Machine-learning estimates, not calculations

Task: estimate the surrogate r²SCAN+rVV10 result for hexagonal WS2 (0001) deposited on monoclinic HfZrO4 (001) [ferroelectric hafnia (100)].
Answer: ideal work of separation (W_sep) 0.35 J/m²

Task: estimate the surrogate r²SCAN+rVV10 result for Pb(001) on NbN(110) (rock salt structure) (remark: this method has passed no lab check, and failed one on pairs that react).
Answer: separation work 1.59 J/m²

Task: estimate the surrogate r²SCAN+rVV10 result for I4/mmm Y2BiO2(001) on Pnma Ca2Si(001) (remark: this method failed a lab check: work of separation).
Answer: ideal work of separation (W_sep) 1.41 J/m²

Task: estimate the surrogate r²SCAN+rVV10 result for cubic Ni3Si (100) deposited on cubic Al (111).
Answer: ideal work of separation (W_sep) 4.97 J/m²

Q: What does surrogate r²SCAN+rVV10 give for orthorhombic NiSi (001) deposited on rhombohedral RbSmSe2 (10-11) (remark: this method failed a lab check: work of separation)?
A: The ideal work of separation (W_sep) is 0.77 J/m².

Task: estimate the surrogate r²SCAN+rVV10 result for cubic SrHg (100) deposited on TiSi2 (001) (Fddd).
Answer: ideal work of separation (W_sep) 1.61 J/m²

Q: What does surrogate r²SCAN+rVV10 give for I4/mmm WSi2(001) on P63/mmc Sr(10-10)?
A: The ideal work of separation (W_sep) is 2.4 J/m².

Q: What does surrogate r²SCAN+rVV10 give for tetragonal LaSF (001) deposited on tetragonal Ca4As2O (001)?
A: The ideal work of separation (W_sep) is 0.49 J/m².